Estimated by a model fitted to DFT

Q: What does ML-predicted HSE06 give for the H_i defect as a nearest neighbour of substitutional K on the Hf site in monoclinic HfO2?
A: The complex binding energy with E_F at the conduction band's bottom is -0.06 eV.

Task: estimate the estimated HSE06 result for a nearest-neighbor pair of Cl in place of one Si atom and a Bi atom occupying a C site in 3C-SiC.
Answer: binding energy (positive if they attract) (Bi_C(0) + Cl_Si(0) → Bi_C–Cl_Si(0)) 2.28 eV